Surrogate-model predictions

compound  space group  system  functional  result
β-Si3N4  P63/m  Te at a site normally held by N with substitutional Si on the N site as its nearest neighbour  ML-HSE06  binding energy (positive if they attract) (Si_N(+1) + Te_N(+2) → Si_N–Te_N(+3)) -0.21 eV
monoclinic ZrO2  -  vacancy left by a missing O atom paired with one I atom in place of a host O atom at nearest-neighbour distance  ML-predicted HSE06  binding energy (Fermi level at the host's own trapped hole's level) 0.1 eV
polar orthorhombic HfO2  -  K at an interstitial site as a nearest neighbour of I on the O sublattice  ML-predicted HSE06  energy lowering upon pairing, I_O(+3) + K_i(+1) → I_O–K_i(+4) -0.22 eV
alpha-Al2O3  -  As-on-O substitution with Zn occupying one Al site as its nearest neighbour  ML-HSE06  binding energy, neutral complex from neutral partners 2.58 eV
rhombohedral LaAlO3  -  F on the O site beside a Cu atom occupying a La site  ML-predicted HSE06  binding energy (positive if they attract) (Fermi level at mid-gap) 0.69 eV
α-quartz SiO2  P3221  1NN complex of the Si interstitial with substitutional Sr on the Si site  surrogate HSE06  binding energy of the pair in charge state +1 4.77 eV
wurtzite GaN  -  Li on Ga's site next to W on Ga's site  ML-HSE06  binding energy (positive if they attract) (Li_Ga(-2) + W_Ga(+1) → Li_Ga–W_Ga(-1)) 1.23 eV
4H-SiC  -  extra Cl atom between lattice sites with substitutional O on the Si site as its nearest neighbour  surrogate HSE06  binding energy (positive if they attract) (O_Si(-1) + Cl_i(+1) → O_Si–Cl_i(0)) 3.26 eV
zinc-blende InP  -  B_In substitution paired with a Fe_In substitution  ML-predicted HSE06  binding energy evaluated at the valence band's top -0.02 eV
cubic Sc2O3  Ia-3  C_O-Cu_Sc pair  ML-estimated HSE06  binding energy (Fermi level at the conduction band's bottom) -0.58 eV
cubic BAs  F-43m  first-neighbour pair formed by one Co atom in an interstitial position and a vacancy left by a missing B atom  estimated HSE06  energy gain upon v_B(-1) + Co_i(+1) → v_B–Co_i(0) 1.81 eV
rutile GeO2  P42/mnm  extra Na atom between lattice sites in the first coordination shell of W substituting for Ge  ML-HSE06  fixed-charge binding energy (q = +2) -0.26 eV
zinc-blende ZnSe  F-43m  first-neighbour pair formed by the Be-on-Zn substitution and interstitial Mn  ML-estimated HSE06  pair binding energy at total charge +2 0.32 eV
crystalline InGaZnO4, with Ga and Zn ordered in rows  -  Si_Ga substitution next to an In vacancy  ML-estimated HSE06  binding energy associated with Si_Ga(+1) + v_In(-2) → Si_Ga–v_In(-1) 0.86 eV
carbon (C)  Fd-3m  substitutional nitrogen dopant next to the vanadium interstitial  surrogate hybrid DFT (HSE06)  Eb for neutral defects (positive = bound) 3.8 eV
Si2N2O  Cmc21  V_O-Li_i pair  estimated HSE06  binding energy (positive if they attract) (between neutral defects) 2.3 eV
monoclinic Ga2O3  -  K_Ga-Sn_Ga complex  ML-estimated HSE06  fixed-charge binding energy for K_Ga(-1) + Sn_Ga(+1) → K_Ga–Sn_Ga(0) 0.48 eV
c-In2O3  -  Nb on In's site next to Sc on In's site  ML-predicted HSE06  pair binding energy for a Fermi level at the conduction band's bottom 0.15 eV
HfZrO4  Pc  Sr occupying one Hf site in the first coordination shell of the O_i defect, an ordered alloy  estimated HSE06  binding energy (positive if they attract) (Fermi level at the host's own trapped hole's level) 0.72 eV
α-CaF2  -  nearest-neighbour configuration of the W_Ca substitutional defect and one O atom in place of a host F atom  ML-HSE06  binding energy (attraction positive) for O_F(0) + W_Ca(+2) → O_F–W_Ca(+2) 0.42 eV
SiGe, ordered as zinc blende (the real alloy is random)  -  one B atom in place of a host Ge atom adjacent to the S_Si substitutional defect  ML-predicted HSE06  binding energy evaluated at mid-gap 0.55 eV
silicon  -  C_i interstitial paired with a Co_i interstitial  ML-predicted HSE06  binding energy for E_F pinned at the valence band's top 0.66 eV
HfSiO4  I41/amd  substitutional Zn on the Hf site as a nearest neighbour of an interstitial Ni atom  estimated HSE06  pair binding energy for a Fermi level at the conduction band's bottom -0.65 eV
bulk hexagonal BN  -  Cl atom occupying a N site next to Zr at a B site  ML-estimated HSE06  binding energy with the Fermi level at the valence band's top -0.85 eV
2H-WSe2  P63/mmc  single Nb atom replacing W and La at a site normally held by W on neighbouring sites  ML-HSE06  energy gain upon La_W(+1) + Nb_W(-1) + h⁺ → La_W–Nb_W(+1) 0.72 eV
litharge-type SnO  -  Mn_Sn-Si_Sn complex  surrogate HSE06  binding energy associated with Mn_Sn(+1) + Si_Sn(0) → Mn_Sn–Si_Sn(+1) 0.15 eV
tetragonal SrTiO3  -  Cl on O's site next to a vacancy of Sr  ML-HSE06  energy lowering upon pairing, Cl_O(+1) + v_Sr(-2) → Cl_O–v_Sr(-1) 0.42 eV
rock-salt MgO  -  extra, interstitial H atom beside a Nb_Mg substitution  ML-estimated HSE06  binding energy for Nb_Mg(0) + H_i(-1) → Nb_Mg–H_i(-1) 0.84 eV
zinc-blende GaAs  -  interstitial Cu atom and substitutional Li on the Ga site on neighbouring sites  ML-predicted HSE06  E_B (neutral) 2.12 eV
fluorite CeO2  -  interstitial Li and the Te_O substitutional defect on neighbouring sites  surrogate HSE06  binding energy (positive if they attract) (between neutral defects) 0.55 eV
wurtzite AlN  -  Sn on Al's site next to a vacancy of Al  estimated HSE06  binding energy (positive if they attract) (Sn_Al(+1) + v_Al(-3) → Sn_Al–v_Al(-2)) 1.86 eV
Ge-I  -  C in place of one Ge atom next to Zn in place of one Ge atom  ML-estimated HSE06  binding energy (positive if they attract) (C_Ge(0) + Zn_Ge(-2) → C_Ge–Zn_Ge(-2)) 0.4 eV